Rough figures, taken from calculations and perturbed at random.

In the case of substitutional C on the O site neighboring substitutional Hf on the Al site in α-Al<sub>2</sub>O<sub>3</sub>, the metastable charge-state transition level (-1/-2) under the CBM from approximate HSE06 hybrid DFT is about -0.06 eV.
Method: approximate HSE06 with spin–orbit coupling; property: hole barrier from AlSb into GaAs<sub>0.3125</sub>Sb<sub>0.6875</sub>; structure: the AlSb/GaAsSb (Sb content 68.75%) heterojunction, (001) orientation, at the in-plane lattice constant of InAs; value: about -0.4 eV.
Result for La on Hf's site next to Nb on Hf's site in monoclinic HfO2 (P21/c), approximate r2SCAN meta-GGA level, charge-state transition level (+1/0) referenced to the VBM: 0.64 eV.
Approximate HSE06 hybrid DFT migration energy for two-dimensional diffusion in the (0 0 1) plane for interstitial Mn diffusion in hexagonal La<sub>2</sub>O<sub>3</sub> (doubly positive, unpaired electrons: 5) (remark: The lowest form's or the saddle's largest moves, in the smaller cell and then in HSE06, add up to over 0.8 Å, so HSE06's value is less sure): about 0.42 eV.
In approximate HSE06 hybrid DFT, the ΔE<sub>seg</sub> (GaN bulk → interface) associated with substitutional As on the N site at the AlN/GaN(0001) interface (incorporated dose: 2.85x10^14 at/cm2) is 0.0 eV.
Result for Ag (111) on top of MgF<sub>2</sub> (100) (rutile type), approximate r²SCAN+rVV10 with HSE06 band edges level, φ<sub>Bn</sub>: about 2.72 eV.
The approximate r2SCAN meta-GGA functional places the three-dimensional migration energy for interstitial vanadium diffusion in zinc-blende InP (doubly positive, unpaired electrons: 3) at 1.26 eV.
For the hole barrier from GeS into La<sub>2</sub>SiO<sub>5</sub> of Pnma GeS(100) on P21/c La2SiO5(010), approximate r²SCAN+rVV10 with HSE06 band edges yields 2.00 eV.
If you need the ΔE<sub>seg</sub> (Si<sub>0.75</sub>Ge<sub>0.25</sub> bulk → interface) for Sb_Ge or Sb_Si at the Si<sub>0.75</sub>Ge<sub>0.25</sub>/Si(110) interface (incorporated dose: 1.19x10^14 at/cm2) (remark: the alloy is an ordered stand-in), approximate HSE06 hybrid DFT gives about 0.0 eV.
In this work, the E<sub>seg</sub> (from bulk Ge) for Tl_Ge at the GaAs/Ge(001) heterointerface (incorporated dose: 1.55x10^14 at/cm2) at the approximate r2SCAN meta-GGA level is about -0.68 eV.
Next is an O-site vacancy neighboring an O-site vacancy in tetragonal GeO<sub>2</sub>, where approximate r2SCAN meta-GGA puts the charge-state transition level (+2/+1) referenced to the VBM at 1.53 eV.
In this work, the charge-state transition level (0/-1) under the CBM for a W-site vacancy in tungstenite (WS<sub>2</sub>) (No. 194) at the approximate HSE06 hybrid DFT level is 0.97 eV.
For Li_i at the Si<sub>0.5</sub>Ge<sub>0.5</sub>/Ge(001) heterointerface (incorporated dose: 0.78x10^14 at/cm2) (remark: the alloy is an ordered stand-in), the approximate r2SCAN meta-GGA ΔE<sub>seg</sub> (Si<sub>0.5</sub>Ge<sub>0.5</sub> bulk → interface) is 0.1 eV.
